Machine-learning estimates, not calculations

At the ML-r²SCAN+rVV10 level, a film of hexagonal WS$_2$(0001) on orthorhombic BaCO$_3$(001) shows a W$_{sep}$ of 0.3 J/m².
According to ML-r²SCAN+rVV10, P6/mmm ThIr5(11-21) on I4/mmm ZrH2(101) has a W$_{sep}$ of 3.5 J/m².